Note: every value here is a machine-learned estimate of the named method's result; none was calculated or measured. Some random noise has been added.

For a system consisting of substitutional B at an interface site in the PtGe2 (CaCl2 type)/Si(001) stack (remark: an idealized interface), the ML-r2SCAN interfacial dopant segregation energy is about -0.8 eV.
We consider the Zn-on-Si substitution at the interface between TiGe2 and Si(111) (remark: an idealized interface), for which the ML-r2SCAN best-site segregation energy (interface minus semiconductor interior) is -1.78 eV.
Entry for a layer of Pt3Sn(111) on a substrate of wolframite-type InTaO4(010) with an amount of B equivalent to 0.20 ML sandwiched between them (remark: not checked against measurements): ML-r2SCAN relaxed work of adhesion = about 1.04 J/m2.
In the ML-HSE06 description of an extra Cr atom between lattice sites captured by a vacancy left by a missing In atom in InGaZnO4 (P2/m), the association energy (energy released on pairing, with all species neutral) is 8.6 eV.
For a film of Au(111) on BaO-ended BaZrO3(001) (cubic perovskite structure) with 0.79 ML of F at the interface (remark: not checked against measurements), we find the ML-r2SCAN film-substrate work of separation (including relaxation, with the impurity remaining on the surface where it is more stable) to be 0.50 J/m².
In ML-r2SCAN+rVV10, the work of adhesion (energy per area to part the interface into relaxed surfaces, leaving the impurity where the energy is lower) associated with the Ir(001)/TiN(001) (rock salt structure) boundary decorated with a sheet density of 3.7e14 Zr atoms per cm² (remark: this method has passed no lab check, and failed one on pairs that react) is about 2.36 J/m².
Within the ML-r2SCAN+rVV10 approximation, the relaxed interfacial work of separation for Sb(0001)/ZrO2-ended BaZrO3(001) (cubic perovskite structure) with Cr at a dose of 4.9e14 cm^-2 between film and substrate (remark: this method failed a lab check: a work of adhesion's change between two substrates) takes the value 0.9 J/m2.
For an interface between ZrC (rock salt) and Si(110) containing the Sb-on-Si substitution (remark: an idealized interface), the best-site segregation energy at the ML-r2SCAN level of theory is -0.7 eV.
In this work, the defect-pair binding energy for the nearest-neighbour configuration of interstitial W and a single Ta interstitial in Ge (Fd-3m) (remark: all defects neutral) at the ML-HSE06 level is 1.65 eV.
Note that the ML-HSE06 defect binding energy (pair and separate parts all uncharged, positive means bound) for a single Nb interstitial directly beside Be substituting for Ge in SiGe, ordered as zinc blende (the real alloy is random) is 1.8 eV.
As for a dopant-vacancy complex of composition Be3AlV in germanium (remark: all defects neutral), the cumulative binding energy with ML-HSE06 comes out at 2.0 eV.
Result for the W(110)/N-ended TaN(10-12) (tungsten carbide structure) stack with 14.0 O atoms per square nanometre between the layers (remark: not checked against measurements), ML-r2SCAN level, relaxed adhesion energy (work per area to split the interface, minimized over which surface keeps the impurity): 1.0 J/m².
With exchange and correlation described by ML-HSE06, the pair binding energy (energy of the isolated neutral defects minus that of the neutral pair) for a defect pair in SiC (F-43m) with Zn occupying one Si site next to the V_Si defect is 0.52 eV.
For a system consisting of the Re(0001)/Hf-ended SrHfO3(010) (orthorhombic perovskite structure) interface with 11.0 atoms/nm² of N (remark: this method failed a lab check: a work of adhesion's change between two substrates), the ML-r2SCAN+rVV10 work of adhesion (energy per area to part the interface into relaxed surfaces, leaving the impurity where the energy is lower) is about 0.9 J/m2.
Evaluating the best-site segregation energy for a single Ni interstitial at the buried interface of ZrSi2-covered Si(110) (remark: an idealized interface) with ML-r2SCAN gives about -2.2 eV.
